| compound | functional | remark | Schottky barrier to the conduction band [eV] |
|---|---|---|---|
| R-3m Ti8C5(0001) on P4/nmm AgLaOS(001) | ML-r2SCAN+rVV10 with HSE06 band edges | this method failed a lab check | 0.46 |
| orthorhombic SrRuO<sub>3</sub>(100)/rhombohedral KLaS<sub>2</sub>(0001) | ML-r2SCAN+rVV10 with HSE06 band edges | this method failed a lab check | 2.90 |
| tetragonal NbP(001)/cubic Lu<sub>2</sub>O<sub>3</sub>(100) | ML-r2SCAN+rVV10 with HSE06 band edges | this method failed a lab check | 1.72 |
| bcc Li(110)/cubic Hg<sub>3</sub>S<sub>2</sub>Cl<sub>2</sub>(100) | ML-r2SCAN+rVV10 with HSE06 band edges | this method failed a lab check | 0.19 |